Estimated by a model fitted to DFT

I41/amd Sn(100) on Pnma CaZrO3(001); ML-r²SCAN+rVV10 (remark: this method failed a lab check: work of separation); interface separation energy 0.7 J m-2
hexagonal niobium disilicide (10-10)/tetragonal indium bismuthide (001) stack; ML-r²SCAN+rVV10; interface separation energy 1.2 J m-2
γ′-Cu<sub>3</sub>Al(001)/tetragonal titanium trialuminide (101) stack; ML-r²SCAN+rVV10; interface separation energy 3.1 J m-2
fcc copper(110)/cubic LaPb<sub>3</sub>(110) stack; ML-r²SCAN+rVV10; interface separation energy 2.1 J m-2
cubic lanthanum monotelluride (100)/cubic antiperovskite Ca<sub>3</sub>PN(110) stack; ML-r²SCAN+rVV10 (remark: this method failed a lab check: work of separation); interface separation energy 0.5 J m-2
P-6m2 ZrTe(10-10) on Pnma Sr2Ge(100); ML-r²SCAN+rVV10 (remark: this method failed a lab check: work of separation); interface separation energy 0.9 J m-2
hexagonal zirconium(10-11)/orthorhombic silver selenate (001) stack; ML-r²SCAN+rVV10 (remark: this method failed a lab check: work of separation); interface separation energy 6.8 J m-2
tetragonal trinickel phosphide (110)/L10 NbIr(110) stack; ML-r²SCAN+rVV10; interface separation energy 4 J m-2
hexagonal nickel antimonide (10-10)/cubic SrTl(111) stack; ML-r²SCAN+rVV10; interface separation energy 1.7 J m-2
cubic ZrIr<sub>3</sub>(100)/tetragonal zinc tin phosphide (110) stack; ML-r²SCAN+rVV10 (remark: this method failed a lab check: work of separation); interface separation energy 3.8 J m-2
orthorhombic Y<sub>4</sub>C<sub>5</sub>(100)/hexagonal cadmium(10-10) stack; ML-r²SCAN+rVV10; interface separation energy 1.3 J m-2
Pm-3m ScRh3(100) on I-42m Cu2CdSnS4(001); ML-r²SCAN+rVV10 (remark: this method failed a lab check: work of separation); interface separation energy 2.4 J m-2
η′-Cu<sub>6</sub>Sn<sub>5</sub>(001)/hexagonal rhenium(0001) stack; ML-r²SCAN+rVV10; interface separation energy 3.2 J m-2
cubic carbon(111)/hexagonal lithium arsenide (10-10) stack; ML-r²SCAN+rVV10; interface separation energy 1.6 J m-2
cubic Co<sub>2</sub>MnGa(100)/cubic scandium monoselenide (100) stack; ML-r²SCAN+rVV10; interface separation energy 2.4 J m-2
cubic niobium monoxide (100)/orthorhombic strontium pyroniobate (010) stack; ML-r²SCAN+rVV10 (remark: this method failed a lab check: work of separation); interface separation energy 2.2 J m-2
hexagonal carbon(0001)/cubic LaMg(100) stack; ML-r²SCAN+rVV10; interface separation energy 1.2 J m-2
tetragonal cobalt distannide (100)/tetragonal ditungsten boride (211) stack; ML-r²SCAN+rVV10; interface separation energy 2.7 J m-2
scheelite calcium tungstate (112)/trigonal zirconium diselenide (0001) stack; ML-r²SCAN+rVV10; interface separation energy 0.3 J m-2
hexagonal vanadium aluminum carbide (0001)/orthorhombic chromium monoboride (111) stack; ML-r²SCAN+rVV10; interface separation energy 5.9 J m-2
tetragonal bismuth oxytelluride (112)/orthorhombic TaVO<sub>5</sub>(100) stack; ML-r²SCAN+rVV10; interface separation energy 0.4 J m-2
cubic hafnium nitride (100)/hexagonal chromium disilicide (10-10) stack; ML-r²SCAN+rVV10 (remark: this method failed a lab check: work of separation); interface separation energy 3.1 J m-2
bcc lithium(110)/L12 HfIr<sub>3</sub>(111) stack; ML-r²SCAN+rVV10; interface separation energy 2.8 J m-2
R-3 ZnGeO3(0001) on Fm-3m Li2Se(111); ML-r²SCAN+rVV10; interface separation energy 1.2 J m-2